Ba3Zr2S7 in I4/mmm, at 300 K by ML-r²SCAN => isotopically pure κ_ph 1.7 W/mK
GaGe2SbSe6 in No. 1 by ML-r2SCAN+rVV10 => direction-averaged phonon thermal conductivity of the isotopically pure crystal at room temperature from the Boltzmann transport equation with r2SCAN 1.3 W/mK
BeO3Si in No. 148 by ML-r2SCAN+rVV10 => direction-averaged phonon thermal conductivity of the isotopically pure crystal at room temperature from the Boltzmann transport equation with r2SCAN 53 W/mK
As4Au2Ba in No. 70 by ML-r2SCAN+rVV10 => direction-averaged phonon thermal conductivity of the isotopically pure crystal at room temperature from the Boltzmann transport equation with r2SCAN 2.0 W/mK
Ga7ErO12 in P-1 by ML-r²SCAN => direction-averaged phonon thermal conductivity of the isotopically pure crystal at room temperature from the Boltzmann transport equation with r2SCAN 6 W/mK
Ba3Fe2O5 in Immm, at 300 K by ML-r2SCAN+U => isotopically pure κ_ph 4 W/mK
GeKNa3Se4 in No. 35, at 300 K by ML-r2SCAN+rVV10 => isotopically pure κ_ph 0.6 W/mK
B8CaO16Sr3 in No. 205, at 300 K by ML-r²SCAN => isotopically pure κ_ph 1.5 W/mK
GaO6TeY in No. 113 by ML-r²SCAN => direction-averaged phonon thermal conductivity of the isotopically pure crystal at room temperature from the Boltzmann transport equation with r2SCAN 9 W/mK
As6Cs9Li4Na2Rb3 in No. 166, at 300 K by ML-r2SCAN+rVV10 => isotopically pure κ_ph 0.4 W/mK
Na3NbSSe3 in No. 82, at 300 K by ML-r²SCAN => isotopically pure κ_ph 0.5 W/mK
Al4BeS7 in No. 8, at 300 K by ML-r2SCAN+rVV10 => isotopically pure κ_ph 10 W/mK
AgInSnTe4 in I-4, temperature: 300 by ML-r²SCAN => direction-averaged phonon thermal conductivity of the isotopically pure crystal at room temperature from the Boltzmann transport equation with r2SCAN 1.9 W/mK
Br6GaHo in No. 14 by ML-r2SCAN+rVV10 => direction-averaged phonon thermal conductivity of the isotopically pure crystal at room temperature from the Boltzmann transport equation with r2SCAN 0.4 W/mK
LaCaSbO in P4/nmm, at 300 K by ML-r²SCAN => isotopically pure κ_ph 4 W/mK
CdSnS2 in P21/m, at 300 K by ML-r2SCAN+rVV10 => isotopically pure κ_ph 1.4 W/mK